Machine-learning estimates, not calculations

[ML-estimated r2SCAN+rVV10] HoTl (111) on top of ZnSiO3 (100) (remark: this method failed a lab check: work of separation): work of separation = 2.9 J m-2
[ML-estimated r2SCAN+rVV10] TbHg (100) on top of AlTi4N3 (0001): work of separation = 3.41 J m-2
[ML-estimated r2SCAN+rVV10] Ge (100) on top of CaTe (100): work of separation = 0.67 J m-2
[ML-estimated r2SCAN+rVV10] Ni3S2 (01-12) on top of Ba3P4 (010) (remark: this method failed a lab check: work of separation): work of separation = 1.53 J m-2